Within ML-PBEsol + SOC, hexagonal Pt2CaSb (P6_3/mmc, No. 194) is found to have a phonon-limited resistivity at 300 K of 20.3 μΩ cm.

Within ML-DFT-r2SCAN, crystalline V3Pt on top of a-HfO2 (remark: a learned potential made the glass) is found to have a unrelaxed work of separation of 3.53 J/m².

Within ML-DFT-r2SCAN, KSbTe3O12·H2O (P1) is found to have a predicted band gap of 1.91 eV.

Within ML-r2SCAN+rVV10, a-In0.63Mg0.18Ge0.13Zn0.06Ox (remark: a learned potential made the glass) is found to have a density of 6.01 g/cm³.

A neutral missing O atom (Va_O) in orthorhombic Mn2VO5 (Cmcm, No. 63) (μ_O at the O-rich limit) was studied in ML-DFT-r2SCAN, where its formation energy equals 3.50 eV.

Within ML-DFT-r2SCAN, Cr2MnSn (Fm-3m) (remark: without LO-TO splitting) is found to have a highest zone-center phonon of 215 cm⁻¹.

Within ML-r2SCAN+rVV10, trigonal KAg2SbS4 (P3_221, No. 154) is found to have a hole mass of 0.85 m_e.

Fe substituting for In (Fe_In) in cubic ZrAuIn (F-43m, No. 216) (at the chemical potential limit most favorable to the defect) was studied in ML-r2SCAN with HSE06 band edges (remark: further charges may be stable), where its formation energy with Fermi level in mid gap equals 2.26 eV.

Within ML-DFT-r2SCAN, orthorhombic La3Pt2Al9 (Immm, No. 71) is found to have a plasma frequency of 2.91 eV.

Within ML-HSE06 + SOC, the interface of CdS0.875Te0.125 with Al0.5Ga0.5As0.5625Sb0.4375, pseudomorphic on AlAs(001) (remark: this method failed a lab check) is found to have a hole barrier from the first layer into the second of -1.22 eV.

Within ML-r2SCAN+rVV10, a-S0.71Ta0.29 (remark: a learned potential made the glass) is found to have a formation energy of -0.93 eV/atom.

Within ML-DFT-HSE06, orthorhombic RbNa3Lu2O5 (Cmcm, No. 63) is found to have a static dielectric constant of 11.2.

Within ML-DFT-r2SCAN, monoclinic Na3Sb2O4 (P2_1/c, No. 14) is found to have an electron effective mass of 1.28 electron masses.

Immm RbO(011) on C2/c GdNbO4(010) was studied in ML-r2SCAN+rVV10 with HSE06 band edges (remark: 4f levels left out), where its valence offset (film less substrate) equals 4.01 eV.

A neutral Mg vacancy in MgNiAl3 (Pnma) (Mg-rich) was studied in ML-DFT-r2SCAN, where its formation energy equals 1.37 eV.

A Sr self-interstitial (Sr_i) in monoclinic SrBi2O4 (C2/m, No. 12) was studied in ML-r2SCAN with HSE06 band edges (remark: further charges may be stable), where its transition level above valence band (+1/0) equals 3.49 eV.